Estimates, from a fitted model

# ML-estimated bulk modulus [GPa]; ML-estimated atomic volume [Å³]; ML-estimated highest optical phonon frequency [meV]; ML-estimated enthalpy of formation [eV/atom]
Pt2Cd3O7 is 177 12.01 76.8 -1.0
Na7EuFe4Sb4As2 is 32.1 24.0 37.3 -0.46
C0.9215HfN0.0485 (Fm-3m) is 246 12.64 68.4 -1.1
Tm0.912Er0.048Te is 63 28.2 20.2 -1.6
CePrO3 is 124 15.82 61.2 -3.8
ZnSe0.92S0.08 is 66 22.5 34.3 -0.9
molybdenum monocarbide is 351 10.25 73.2 -0.19
Ba0.42Ni4Sn2.26Sb9.74 is 78 23.2 27.3 -0.25
GeSb2 is 40.2 27.1 27.0 -0.03
MgV2F4 is 88 12.12 66.5 -2.9
BiBrPbSe2 is 34.2 29.1 22.0 -0.54
Cr2SrSe4 (Fd-3m) is 63 23.1 34.3 -1.1
Mg7LaO12 is 138 10.50 95.8 -2.7
NSeTa is 70 17.93 85.3 -1.0
Hf0.9As0.1S0.92 is 134 18.12 43.0 -1.7
Fe2.925Ca0.081Mg0.0649Co0.0041Al1.9Si3O12 (Ia-3d) is 178 9.59 127 -2.8